Estimates, from a fitted model

Columns: ML-estimated band-gap energy [electronvolts]; ML-estimated thermal conductivity [W/mK]; ML-estimated atomic volume Ω [Å³]; ML-estimated shear modulus [GPa]; ML-estimated polycrystalline bulk modulus [gigapascals]
Ba2C(NF)2: 4.35 2.3 18.82 14.9 53
Dy(GaS2)3: 2.77 1.2 21.5 26.5 54
Rb0.06K0.94EuSiTe4: 1.21 0.73 35.1 9.0 19.0
K2SnTl2S4 (potassium tin thallium sulfide) (space group Ibam, No. 72): 2.33 0.63 28.8 10.0 18.9
LiScSe2: 2.17 2.6 20.8 30.9 47.6
Nd2HfTe5: 0.30 0.9 29.2 30.1 57
H2Si6O13: 8.17 4.2 11.51 42.8 52
LiFeTe2O8: 2.51 4.2 11.24 64 112